crystal  space group  system  method  remark  result
Sr2Rh5B4  Fmmm  -  ML-DFT-r2SCAN  -  predicted bandgap 0.0 eV
Hg2TeH2Se  Pccm  -  ML-DFT-r2SCAN  -  modulus of rigidity 6 GPa
BaRhSn  P21/c  -  ML-DFT-r2SCAN  -  bulk modulus B0 43 GPa
melt-quenched amorphous Si0.31Ga0.28Li0.21Al0.2O1.445  -  -  ML-DFT-r2SCAN  a learned potential made the glass  low-frequency dielectric constant 7.4
(10-17)-oriented Cu5O8 surface  R-3m  from the bulk band edges  ML-DFT-HSE06  -  valence band maximum below the vacuum level 7.5 eV
NH4Na(H2PO4)2  P21/c  -  ML-r2SCAN+rVV10  -  modulus of rigidity 17 GPa
P4/nmm LaOBr(001) on R-3m CuGaO2(01-12)  -  -  ML-r2SCAN+rVV10  this method failed a lab check  W_sep 0.4 J m⁻²
LiMoO2  C2/m  Li interstitial migration, ion charge: 2, path: the easiest  ML-r2SCAN on a learned potential's paths  -  barrier height for migration 0.3 eV
Ti3C2Cl2/single-layer HfS2 junction  -  -  ML-r2SCAN+rVV10 with HSE06 band edges  this method failed a lab check  n-type SBH 0.2 eV
CsHg(CAs)2I  Cmcm  -  ML-r2SCAN+rVV10  -  E_f -0.2 eV atom⁻¹
K2Ca3Zr6P2O21  R-3m  -  ML-DFT-r2SCAN  -  E_f -3.2 eV atom⁻¹
Pt3Pd3Ga  R-3m  -  ML-DFT-r2SCAN  -  ωp 4.8 eV
AgInSiTe4  C2  -  ML-r2SCAN+rVV10  without LO-TO splitting  highest Γ-point phonon frequency 361 cm⁻¹
strontium metaborate (SrB2O4)  P-3  O self-interstitial (O_i)  ML-DD-RSH-CAM  further charges may be stable  (0/1-) defect level above the top of the valence band 4.6 eV
amorphous Si65La35 oxynitride with 40% N  -  -  ML-DFT-r2SCAN  a learned potential made the glass  energy of formation per atom -2.4 eV atom⁻¹
amorphous Fe78Co15Zr7  -  -  ML-DFT-r2SCAN  a learned potential made the glass  ΔE_form 0.1 eV atom⁻¹